A fitted model's guesses for real and hypothetical materials.

ML-r2SCAN run on glassy Y₂O₃–Ta₂O₅ (89 mol% Y₂O₃, 11 mol% Ta₂O₅) (remark: a learned potential made the glass) finished: dielectric constant κ (static) = 19.2
ML-r2SCAN+rVV10 run on tungsten(110)–titanium monosilicide (110) interface (remark: this method failed a lab check) finished: work of separation = 4.13 J/m2
ML-r2SCAN run on AgH₁₆C₉S₂NO₂ [P2₁/c] finished: isotopically pure average lattice thermal conductivity at 300 K (r2SCAN, BTE) = 0.84 W m-1 K-1
ML-r2SCAN+rVV10 run on HfNb₅Mo₄ intermetallic [R-3m] finished: modulus of rigidity = 60 GPa
ML-r2SCAN+rVV10 run on Rb3Bi2NpS6 [C2221] (remark: without LO-TO splitting) finished: highest phonon wavenumber at q = 0 (without LO–TO splitting) = 290 1/cm
ML-r2SCAN run on RaGa₂As₃PO₁₂ [Pm] finished: static k value = 9.4
ML-r2SCAN+U run on ScWO₃F₂ [Pm] finished: modulus of rigidity = 65 GPa
ML-r2SCAN with hybrid band edges run on a-Sc₀.₈Y₀.₂O₁.₅ in contact with gallium nitride (remark: a learned potential made the glass; this method failed a lab check) finished: electron barrier height = 1.63 eV
ML-r2SCAN+rVV10 run on 2L-HfS (remark: this method failed a lab check) finished: work of separation = 0.520 J/m2
ML-r2SCAN+U run on CoV₂TeO₇ [P-1], neutral missing vanadium atom (Va_V), V-rich finished: energy of formation = 7.53 eV
ML-r2SCAN run on GaSnIrS₂ (gallium tin iridium sulfide) [Cm], (11-1)-oriented surface, from the bulk band edges finished: VBM depth below vacuum = 5.05 eV
ML-r2SCAN run on MoIr contact to InAlP₂(001) finished: areal energy density of the interface = 0.87 J/m2
ML-r2SCAN with HSE06 band edges run on NiAl on AlN(000-1) (remark: this method failed a lab check) finished: barrier height ΦBn = 2.10 eV
ML-HSE06 run on half-Heusler TaRuSb, W substitutional on Sb (WSb) (remark: further charges may be stable) finished: trap level Et − Ev (0/-) = 0.80 eV
ML-r2SCAN+rVV10 run on dihafnium sulfide (0001) deposited on tetraindium triselenide (100) (remark: this method failed a lab check) finished: work of separation = 2.86 J/m2
ML-r2SCAN run on Tb₂₄BiIr₆Pt₆Cl [Im-3] finished: modulus of rigidity = 26.2 GPa
ML-r2SCAN run on ZnRuO₄ (zinc ruthenium oxide) [P2/c], neutral missing O atom (VO), O-rich finished: energy of formation = 1.67 eV
ML-r2SCAN run on NiTe2 [Pnnm], (201) surface finished: surface energy per unit area = 0.40 J/m2
ML-r2SCAN run on Ca₂As₃PRu₂Rh₂ [I-4m2] finished: modulus of rigidity = 55 GPa
ML-r2SCAN with HSE06 band edges run on Li₂MgSi (lithium magnesium silicide) [P-43m], Ge substitutional on Si (GeSi) (remark: further charges may be stable) finished: trap level Et − Ev (0/-) = 0.62 eV
ML-r2SCAN with HSE06 band edges run on AuIn2 on Si(111), with segregated Ga (remark: this method failed a lab check) finished: barrier height ΦBn = 0.77 eV
ML-r2SCAN+rVV10 run on Cs₂AgScI₆ (cesium silver scandium iodide) [Fm-3m], (110)-oriented surface finished: surface energy per unit area = 0.24 J/m2
ML-r2SCAN+D4 run on CaAu₃InAl intermetallic [C2/c] finished: modulus of rigidity = 24.7 GPa
ML-r2SCAN with HSE06's shift run on glassy Ga₀.₇₆Mg₀.₂₄O₀.₉N₀.₃₂ (remark: a learned potential made the glass; this method failed a lab check) finished: predicted optical band gap (Tauc) = 2.97 eV